We used a machine-learned model to estimate what the named method would give for every value below; these are not calculations or measurements. Some random noise has been added.

When the Ga3V cluster in Ge (Fd-3m) with interstitial Ti attached (remark: all defects neutral) is treated with ML-estimated HSE06, the interstitial trapping energy is 2.2 eV.
Result for the Ni_i defect adjacent to a single Sc interstitial in Si, ML-estimated HSE06 level, pair dissociation energy (energy needed to split the neutral pair into isolated neutral defects): 1.3 eV.
What does ML-estimated r2SCAN give for the segregation energy (final minus initial energy as the dopant leaves the semiconductor interior for the best interface site) of the N-on-Si substitution located at the Si(111)/YSb boundary (remark: an idealized interface)? -2.3 eV.
For In at a site normally held by Si where Pt meets Si(111) (remark: an idealized interface), ML-estimated r2SCAN gives the best-site segregation energy as -2.3 eV.
The film-substrate work of separation (including relaxation, with the impurity remaining on the surface where it is more stable) that ML-estimated r2SCAN+rVV10 assigns to the In(101)/Ta-ended Ta2N(0001) (ε-Fe2N structure) junction incorporating 7.5e14 H atoms per square centimetre (remark: this method has passed no lab check, and failed one on pairs that react) is 2.2 J/m2.
As for one Nb atom in an interstitial position at the interface between Lu5Si3 and Ge(001) (remark: an idealized interface), the segregation energy (final minus initial energy as the dopant leaves the semiconductor interior for the best interface site) with ML-estimated r2SCAN comes out at about -2.4 eV.
If ML-estimated r2SCAN is used for an extra Ni atom between lattice sites in the interfacial region of Zr5Ge3/Si(111) (remark: an idealized interface), the resulting dopant segregation energy is about -1.9 eV.
The table lists the ML-estimated r2SCAN interfacial segregation energy (energy at the preferred interface site, taking the semiconductor interior as zero) for one Ti atom in an interstitial position at the buried interface of amorphous Ti0.8B0.2O1.63N0.18-covered SiGe(001) (remark: an idealized interface; a learned potential made the glass) as -2.68 eV.
In the case of the P-on-Ge substitution and one Sn atom in place of a host Si atom in adjacent positions in the SiGe, ordered as zinc blende (the real alloy is random) lattice, the neutral-pair binding energy from ML-estimated HSE06 is 0.6 eV.
With ML-estimated r2SCAN, the interface segregation energy (referenced to the dopant inside the semiconductor, negative if the best interface site attracts it) for one Ga atom in place of a host Si atom at the buried interface of Eu-covered Si(001) (remark: an idealized interface) is -1.31 eV.
With ML-estimated HSE06, the pair binding energy (energy of the isolated neutral defects minus that of the neutral pair) for the As-on-Ga substitution as a nearest neighbour of the Hf interstitial in zinc-blende GaP is about 1.6 eV.
